crystal, space group, theory, hole effective mass m_p* [m₀]
ZnHgTe2, "P-4m2, tetragonal", ML-r2SCAN+rVV10, 0.43
Sr8Ta3Al3Sn2W3O33, R3, ML-r2SCAN+rVV10, 4.2
TlBe2KCl6, "C2/m, monoclinic", ML-r2SCAN+rVV10, 3.5
Al2RaSi2O8, "P-3, trigonal", ML-r²SCAN, 7.8
Al3CsS5, "P21/c, monoclinic", ML-r2SCAN+rVV10, 4.2
BiPbCl6, C2, ML-r2SCAN+U+rVV10, 4.4
C7Li3AgN2O6, "P21/c, monoclinic", ML-r2SCAN+rVV10, 8.4
ZrZnAg2S4, "I-42m, tetragonal", ML-r²SCAN, 1.49
CaP, C2/m, ML-r²SCAN, 0.61
Nd3AsTe3, "R3c, rhombohedral", ML-r2SCAN+rVV10, 0.45
AgV2RuO6, R3, ML-r2SCAN+U, 3.6
Ag5Y2F12, "C2/m, monoclinic", ML-r²SCAN, 13.3
K2NpTe3, C2/m, ML-r2SCAN+rVV10, 4.5
NpPu2Cs3Te3S3, "P1, triclinic", ML-r2SCAN+rVV10, 3.6
BiNbCa2AsIO11, "Pc, monoclinic", ML-r²SCAN, 4.2
Ca3NiON2, Pmm2, ML-r²SCAN, 1.84
AgInO5Se, "Fmm2, orthorhombic", ML-r²SCAN, 4.6
Rb3ZrF7, Cm, ML-r²SCAN, 28.1
VNbY2O8, "Fdd2, orthorhombic", ML-r²SCAN, 4.2
C5H12BrNO, P21/c, ML-r2SCAN+rVV10, 9.1
Fe2Cu3Ge3O12, "Ia-3d, cubic", ML-r2SCAN+U, 9.7
YNa2KCl6, "R3, rhombohedral", ML-r2SCAN+rVV10, 13.0
UPbK2Se4, "P2/m, monoclinic", ML-r2SCAN+rVV10, 1.74
WRhO4Br, "C2/m, monoclinic", ML-r²SCAN, 2.25